Estimates for ideal, clean interfaces

Q: What does ML-estimated r²SCAN+rVV10 give for Fm-3m NdTe(100) on P4132 Nb3Al2C(100)?
A: The work per unit area to separate the interface into two free surfaces is 1.82 J/m2.

Task: estimate the ML-estimated r²SCAN+rVV10 result for HfTe2(0001)/Ba2HfS4(110) (remark: this method failed a lab check: work of separation).
Answer: work per unit area to separate the interface into two free surfaces 0.22 J/m2

Q: What does ML-estimated r²SCAN+rVV10 give for Sr3P2O8(01-12)/zinc-blende BN(110)?
A: The work per unit area to separate the interface into two free surfaces is 1.09 J/m2.

Q: What does ML-estimated r²SCAN+rVV10 give for HfMo2(110)/CoPt(101)?
A: The work per unit area to separate the interface into two free surfaces is 4.43 J/m2.

Q: What does ML-estimated r²SCAN+rVV10 give for Ru(0001)/CoF2(101) (remark: this method failed a lab check: work of separation)?
A: The work per unit area to separate the interface into two free surfaces is 1.27 J/m2.

Q: What does ML-estimated r²SCAN+rVV10 give for TaNi3(010)/CuBSe2(101) (remark: this method failed a lab check: work of separation)?
A: The work per unit area to separate the interface into two free surfaces is 2.75 J/m2.

Task: estimate the ML-estimated r²SCAN+rVV10 result for Pm-3m HoMg(100) on I41md NbAs(001).
Answer: work per unit area to separate the interface into two free surfaces 3.44 J/m2

Q: What does ML-estimated r²SCAN+rVV10 give for Fd-3m NdMg2(111) on F-43m BP(111)B (remark: this method failed a lab check: work of separation)?
A: The work per unit area to separate the interface into two free surfaces is 2.87 J/m2.

Task: estimate the ML-estimated r²SCAN+rVV10 result for Cu(111)/RbN3(100) (remark: this method failed a lab check: work of separation).
Answer: work per unit area to separate the interface into two free surfaces 0.54 J/m2

Task: estimate the ML-estimated r²SCAN+rVV10 result for SrY2O4(001)/Lu2Ti2O7(110).
Answer: work per unit area to separate the interface into two free surfaces 1.5 J/m2

Task: estimate the ML-estimated r²SCAN+rVV10 result for Ti2GaC(0001)/NdMg2(100).
Answer: work per unit area to separate the interface into two free surfaces 2.84 J/m2

Q: What does ML-estimated r²SCAN+rVV10 give for MoB2(01-12)/Nb3Ge(110)?
A: The work per unit area to separate the interface into two free surfaces is 4.69 J/m2.

Q: What does ML-estimated r²SCAN+rVV10 give for Fm-3m Ir2P(100) on Pbam Bi2Al4O9(001) (remark: this method failed a lab check: work of separation)?
A: The work per unit area to separate the interface into two free surfaces is 1.05 J/m2.

Task: estimate the ML-estimated r²SCAN+rVV10 result for V2AlC(0001)/YH2(111).
Answer: work per unit area to separate the interface into two free surfaces 2.57 J/m2

Task: estimate the ML-estimated r²SCAN+rVV10 result for Ho2O2Se(0001)/ThO2(111).
Answer: work per unit area to separate the interface into two free surfaces 2.39 J/m2

Task: estimate the ML-estimated r²SCAN+rVV10 result for Bi2O2Te(103)/PbCl2(001).
Answer: work per unit area to separate the interface into two free surfaces 0.4 J/m2